Crystal; Space group; Method; Remark; Result
NaCl-type HoN(100)/monoclinic As₂Se₃(010); -; ML-r2SCAN+rVV10; this method failed a lab check; work per unit area to separate the interface into two free surfaces 0.57 J m-2
In0.4375Al0.1875Ga0.375As0.5Sb0.5/GaAs0.0625Sb0.9375 on InP(001); -; ML-HSE06 + SOC; this method failed a lab check; VBO (In₀.₄₃₇₅Al₀.₁₈₇₅Ga₀.₃₇₅As₀.₅Sb₀.₅ relative to GaAs₀.₀₆₂₅Sb₀.₉₃₇₅) -0.37 eV
Ca₀.₅Pb₀.₅Zr₀.₅Sn₀.₅O₃/SrSn₀.₂₅Hf₀.₇₅O₃ interface, coherently strained to (001)-oriented LaScO₃; -; an ML model of a dielectric-dependent hybrid + SOC; this method failed a lab check; CBO (SrHf₀.₇₅Sn₀.₂₅O₃ relative to Ca₀.₅Pb₀.₅Zr₀.₅Sn₀.₅O₃) 0.85 eV
LiY(CO₃)₂; C2/c; ML-r2SCAN; -; high-frequency relative permittivity 2.84